Machine-learning estimates, not calculations

compound  space group  system  theory  remark  result
4H-SiC  -  Pd on Si's site next to interstitial O  surrogate HSE06  shallow levels aren't counted  thermodynamic +1/0 level above the valence band 0.42 eV
monoclinic HfO2  P21/c  Te on O's site next to interstitial Cu  ML-estimated HSE06  -  reaction energy gain for Te_O(+4) + Cu_i(+2) → Te_O–Cu_i(+6) -1.25 eV